Calculated results with some random noise added

Crystal & Space group & Case & Theory & Remark & Result \\
\hline
β-silicon nitride & - & aluminum–titanium defect pair (AlSi–TiSi) & approximate HSE06 & - & binding energy (neutral defects, positive means attraction) -0.14 eV \\
alpha-gallium nitride & - & silicon–vacancy defect pair (SiGa–VN) & approximate HSE06 & - & binding energy (neutral defects, positive means attraction) 0.13 eV \\
HfO2 & Pca21 & C on O's site next to interstitial H & approximate HSE06 & - & binding energy ($\mathrm{C_{O}}$′′ + $\mathrm{H_{i}}^{•}$ -> ($\mathrm{C_{O}}$–$\mathrm{H_{i}}$)′, positive means attraction) 2.1 eV \\
monoclinic ZrO2 & P21/c & Mg on Zr's site next to a vacancy of O & approximate HSE06 & - & binding energy ($\mathrm{Mg_{Zr}}$′′ + $\mathrm{V_{O}}^{•}$ -> ($\mathrm{Mg_{Zr}}$–$\mathrm{V_{O}}$)′, positive means attraction) 0.72 eV \\
CuAu-type InGaAs$_{2}$ & - & beryllium–hydrogen defect pair ($\mathrm{Be_{Ga}}$–$\mathrm{H_{i}}$), an ordered alloy & approximate HSE06 & - & binding energy (Fermi energy at mid-gap, positive means attraction) 0.5 eV \\
zinc-blende InP & F-43m & O on P's site next to a vacancy of P & approximate HSE06 & the host may rearrange around O_P–v_P(0) & binding energy ($\mathrm{O_{P}}^{•}$ + $\mathrm{V_{P}}$′ -> ($\mathrm{O_{P}}$–$\mathrm{V_{P}}$)$^{×}$, positive means attraction) 1.01 eV \\
tetragonal strontium titanate & - & magnesium–vacancy defect pair (MgTi–VSr) & approximate HSE06 & sensitive to the host's soft mode; the perfect host can distort, which the reference lacks; the host may rearrange around Mg_Ti–v_Sr(0); the host may rearrange around Mg_Ti(0); the host may rearrange around v_Sr(0) & binding energy (neutral defects, positive means attraction) 0.33 eV \\
zircon-type hafnium silicate & - & boron–vacancy defect pair (BSi–VO) & approximate HSE06 & B_Si–v_O(-4) has rearranged away from the named sites; some electrons of B_Si–v_O(-4) may be the host's own; B_Si–v_O(-4) may not be converged; some electrons of v_O(-3) may be the host's own & binding energy ($\mathrm{B_{Si}}$′ + $\mathrm{V_{O}}$′′′ -> ($\mathrm{B_{Si}}$–$\mathrm{V_{O}}$)′′′′, positive means attraction) -1.69 eV \\
zinc-blende SiGe & F-43m & Sb on Si's site next to a vacancy of Ge, an ordered alloy & approximate HSE06 & Sb_Si–v_Ge(-1) can rearrange into a lower defect; Sb_Si–v_Ge can rearrange into a lower defect; v_Ge(-2) can rearrange into a lower defect & binding energy ($\mathrm{Sb_{Si}}^{•}$ + $\mathrm{V_{Ge}}$′′ -> ($\mathrm{Sb_{Si}}$–$\mathrm{V_{Ge}}$)′, positive means attraction) 1.87 eV \\
diamond-cubic germanium & - & sulfur–vacancy pair (SGe–VGe) & approximate HSE06 & - & binding energy (Fermi energy at the valence band edge, positive means attraction) 1.44 eV \\
cubic diamond (carbon) & - & nitrogen-vacancy (NV) center (NC–VC) & approximate HSE06 & - & binding energy ($\mathrm{N_{C}}^{•}$ + $\mathrm{V_{C}}$′ -> ($\mathrm{N_{C}}$–$\mathrm{V_{C}}$)$^{×}$, positive means attraction) 3.79 eV \\
zinc-blende gallium arsenide & F$\bar{4}$3m, No. 216 & boron–gallium defect pair (BGa–GaAs) & approximate HSE06 & B_Ga–Ga_As can rearrange into a lower defect & binding energy ($\mathrm{B_{Ga}}^{×}$ + $\mathrm{Ga_{As}}$′ -> ($\mathrm{B_{Ga}}$–$\mathrm{Ga_{As}}$)′, positive means attraction) 0.35 eV \\
α-quartz silica & - & fluorine–sulfur defect pair (FO–SO) & approximate HSE06 & the host may rearrange around F_O–S_O(+2) & binding energy ($\mathrm{F_{O}}^{•}$ + $\mathrm{S_{O}}^{•}$ -> ($\mathrm{F_{O}}$–$\mathrm{S_{O}}$)$^{••}$, positive means attraction) -0.94 eV \\
HfZrO4 & Pc & Al on Zr's site next to Si on Hf's site, an ordered alloy & approximate HSE06 & some electrons of Al_Zr–Si_Hf(-2) may be the host's own & binding energy ($\mathrm{Al_{Zr}}$′ + $\mathrm{Si_{Hf}}$′ -> ($\mathrm{Al_{Zr}}$–$\mathrm{Si_{Hf}}$)′′, positive means attraction) -0.12 eV \\
2H-MoS2 & P63/mmc & F on S's site next to F on S's site & approximate HSE06 & - & binding energy ($\mathrm{F_{S}}^{×}$ + $\mathrm{F_{S}}^{•}$ -> ($\mathrm{F_{S}}$–$\mathrm{F_{S}}$)$^{•}$, positive means attraction) 0.22 eV \\
IGZO & P2/m, No. 10 & tin–vacancy defect pair (SnIn–VZn), an ordered alloy & approximate HSE06 & the host may rearrange around Sn_In–v_Zn(+1); Sn_In–v_Zn can rearrange into a lower defect; the host may rearrange around v_Zn(0) & binding energy ($\mathrm{Sn_{In}}^{•}$ + $\mathrm{V_{Zn}}^{×}$ -> ($\mathrm{Sn_{In}}$–$\mathrm{V_{Zn}}$)$^{•}$, positive means attraction) 0.01 eV \\
cubic zinc sulfide & - & vacancy–hydrogen defect pair ($\mathrm{V_{S}}$–$\mathrm{H_{i}}$) & approximate HSE06 & - & binding energy ($\mathrm{V_{S}}^{×}$ + $\mathrm{H_{i}}^{•}$ -> ($\mathrm{V_{S}}$–$\mathrm{H_{i}}$)$^{•}$, positive means attraction) 2.24 eV \\
cubic scandium oxide & Ia$\bar{3}$, No. 206 & nitrogen–vacancy defect pair (NO–VSc) & approximate HSE06 & - & binding energy (Fermi energy at the conduction band edge, positive means attraction) -1.33 eV \\
cubic yttrium oxide & Ia$\bar{3}$, No. 206 & silicon–oxygen defect pair ($\mathrm{Si_{Y}}$–$\mathrm{O_{i}}$) & approximate HSE06 & the host may rearrange around Si_Y–O_i(0) & binding energy (neutral defects, positive means attraction) 3.86 eV \\
zircon-type ZrSiO$_{4}$ & - & vacancy–hydrogen defect pair ($\mathrm{V_{Zr}}$–$\mathrm{H_{i}}$) & approximate HSE06 & v_Zr(-4) may not be converged & binding energy (Fermi energy at mid-gap, positive means attraction) 2.73 eV \\
rutile TiO2 & P42/mnm & F on O's site next to a vacancy of O & approximate HSE06 & sensitive to the host's soft mode & binding energy ($\mathrm{F_{O}}^{×}$ + $\mathrm{V_{O}}^{×}$ -> ($\mathrm{F_{O}}$–$\mathrm{V_{O}}$)$^{×}$, positive means attraction) 0.23 eV \\
theta-alumina & - & gallium–vacancy defect pair (GaAl–VO) & approximate HSE06 & - & binding energy (neutral defects, positive means attraction) 1.26 eV \\
Si2N2O & Cmc21 & N on O's site next to a vacancy of O & approximate HSE06 & - & binding energy (Fermi energy at the valence band edge, positive means attraction) -0.08 eV \\
wurtzite AlN & P63mc & Sc on Al's site next to interstitial N & approximate HSE06 & - & binding energy ($\mathrm{Sc_{Al}}^{×}$ + $\mathrm{N_{i}}$′ -> ($\mathrm{Sc_{Al}}$–$\mathrm{N_{i}}$)′, positive means attraction) 0.83 eV \\
diamond cubic Si & Fd-3m & C on Si's site next to Ga on Si's site & approximate HSE06 & - & binding energy (Fermi energy at the conduction band edge, positive means attraction) 0.6 eV \\
4H-silicon carbide & P6$_{3}$mc, No. 186 & carbon–nitrogen defect pair ($\mathrm{C_{Si}}$–$\mathrm{N_{i}}$) & approximate HSE06 & C_Si–N_i(+2) can rearrange into a lower defect; the host may rearrange around C_Si–N_i(+2); C_Si–N_i can rearrange into a lower defect; N_i can rearrange into a lower defect & binding energy ($\mathrm{C_{Si}}^{×}$ + $\mathrm{N_{i}}^{••}$ -> ($\mathrm{C_{Si}}$–$\mathrm{N_{i}}$)$^{••}$, positive means attraction) 3.41 eV \\
rutile tin dioxide & - & vacancy–hydrogen defect pair ($\mathrm{V_{O}}$–$\mathrm{H_{i}}$) & approximate HSE06 & the atom fills the vacancy & binding energy (neutral defects, positive means attraction) 0.66 eV \\
monoclinic gallium oxide & - & carbon–magnesium defect pair (CO–MgGa) & approximate HSE06 & - & binding energy ($\mathrm{C_{O}}^{•}$ + $\mathrm{Mg_{Ga}}$′ -> ($\mathrm{C_{O}}$–$\mathrm{Mg_{Ga}}$)$^{×}$, positive means attraction) 0.42 eV \\
2H-tungsten disulfide & P6$_{3}$/mmc, No. 194 & nitrogen–vacancy defect pair (NS–VW) & approximate HSE06 & - & binding energy ($\mathrm{N_{S}}$′ + $\mathrm{V_{W}}$′ -> ($\mathrm{N_{S}}$–$\mathrm{V_{W}}$)′′, positive means attraction) -0.27 eV \\
2H-tungsten diselenide & P6$_{3}$/mmc, No. 194 & molybdenum–oxygen defect pair (MoW–OSe) & approximate HSE06 & - & binding energy (neutral defects, positive means attraction) -0.13 eV \\
wurtzite zinc oxide & - & sodium–sulfur defect pair (NaZn–SO) & approximate HSE06 & a level of Na_Zn may be missing & binding energy (Fermi energy at mid-gap, positive means attraction) -0.22 eV \\
calcium fluoride & Fm$\bar{3}$m, No. 225 & yttrium–vacancy defect pair (YCa–VCa) & approximate HSE06 & - & binding energy (Fermi energy at mid-gap, positive means attraction) 0.77 eV \\